Formula & Symmetry & Method & Electronic polarizability α$_e$ [Å³ per formula unit] \\
\hline
monoclinic HgCaSr$_4$Te$_3$S$_3$ & Cc, monoclinic & ML-r²SCAN and r²SCAN+rVV10 & 51.8 \\
Sr4GeO6 & R-3c & ML-r2SCAN meta-GGA & 17.7 \\
KTmP4O12 & C2/c & ML-HSE06 hybrid DFT & 19.1 \\
RaSiO3 & Pm-3m & ML-HSE06 hybrid DFT & 7.4 \\
orthorhombic CoAg$_2$GeO$_4$ & Pca2$_1$, orthorhombic & ML-r²SCAN+U and HSE06 & 13.7 \\
Ag2InBTe4 & I-4 & ML-HSE06 hybrid DFT & 40.8 \\
tetragonal SnCo$_2$Sr$_2$O$_5$ & P4$_2$/m, tetragonal & ML-HSE06 hybrid DFT & 19.0 \\
SrTi2O5 & C2 & ML-HSE06 hybrid DFT & 12.8 \\